Mg2BrCl3 (R-3m), Se on Br's site / ML-r2SCAN+rVV10 with HSE06 band edges (remark: further charges may be stable) / transition level above valence band (0/-1): 2.59 eV
junction between Ga0.75In0.25N and In0.25Al0.625Ga0.125N, coherently strained to (10−10)-oriented ZnO / ML-HSE06 + SOC (remark: this method failed a lab check) / electron barrier from the first layer into the second: 0.59 eV
amorphous SiO2/HfO2 with an oxide layer of 50% Ca and 50% Ti / ML-r2SCAN meta-GGA (remark: a learned potential made the glass; this method failed a lab check; the HfO2 is largely crystalline) / threshold shift: -0.442 V
monoclinic K3USn2Te6 (C2/m) / ML-r2SCAN and r2SCAN+rVV10 / static dielectric constant: 26.6
orthorhombic Cu16GaB15S32 (Fdd2) / ML-HSE06 hybrid DFT / electronic permittivity: 6.59
CaMoO4(001) (I4_1/a) on top of As2Se3(010) (P2_1/c) / ML-r2SCAN+rVV10 with HSE06 band edges / valence offset (film less substrate): -2.69 eV
junction between In0.9375Ga0.0625As0.5625P0.4375 and Al0.9375In0.0625P, coherently strained to (001)-oriented Al0.75Ga0.25P / ML-HSE06 + SOC (remark: this method failed a lab check) / hole barrier from the first layer into the second: 1.24 eV
tetragonal SrWO4 (strontium tungstate) (I4_1/a) / ML-r2SCAN+U / formation energy: -2.86 eV/atom
monoclinic Ca2La3Mg3Zn2N10 (C2/m) / ML-HSE06 hybrid DFT / estimated band gap: 0.31 eV
Nb4N5/SiGe(110) contact / ML-r2SCAN meta-GGA / interface energy: 1.63 J/m²
orthorhombic BaCaFeSe3 (Cmcm), Sc_Fe / ML-r2SCAN with HSE06 band edges (remark: further charges may be stable) / transition level above valence band (+1/0): 1.36 eV
amorphous Si93Li7 oxide / ML-r2SCAN+rVV10 (remark: a learned potential made the glass) / formation energy: -2.96 eV/atom
Ni17O24 (P2/m) / ML-HSE06 hybrid DFT / electronic permittivity: 6.51
tetragonal HfPd3Ir4 (P-4) / ML-r2SCAN meta-GGA / formation energy: -0.30 eV/atom
(011)-oriented orthorhombic LuYMgS4 surface (Imma), from the bulk band edges / ML-r2SCAN meta-GGA / ionization energy: 5.10 eV
hexagonal AuZr4C3 (P6_3/mmc) / ML-r2SCAN meta-GGA / formation energy: -0.88 eV/atom
GdCr2SbO6 (Pc), (010) surface / ML-r2SCAN meta-GGA / ionization energy: 5.04 eV
monoclinic Y6Sn2AsPo3 (C2/m) / ML-r2SCAN meta-GGA / formation energy: -1.29 eV/atom
trigonal Sc4Ga2O9 (P-3c1) / ML-r2SCANh (remark: without LO-TO splitting) / highest zone-center phonon frequency: 709 cm-1
rhombohedral Ni3WO6 (R3) / ML-r2SCAN+U / bulk modulus: 185 GPa
(001)-oriented monoclinic Cs4Tl2Ti2S7 surface (P2_1/c) / ML-r2SCAN meta-GGA / ionization energy: 4.42 eV
orthorhombic Pt2ScSi (Cmcm) / ML-r2SCAN meta-GGA / bulk modulus: 184 GPa
rhombohedral CaSnPb2S4 (R32), neutral V_Sn, Sn-rich / ML-r2SCAN meta-GGA / formation energy: 0.91 eV
NiAl(110) on Si2N2O(010) (sinoite structure) / ML-r2SCAN+rVV10 with HSE06 band edges / electron barrier: 4.09 eV